Estimates for ideal, clean interfaces

surrogate r²SCAN+rVV10 run on Zn(0001)/InVO₄(010) junction (remark: this method failed a lab check: work of separation) finished: work of separation = 0.79 J m-2
surrogate r²SCAN+rVV10 run on Mo₂GaC(0001)/B₆P(0001) junction (remark: this method failed a lab check: work of separation) finished: work of separation = 4.91 J m-2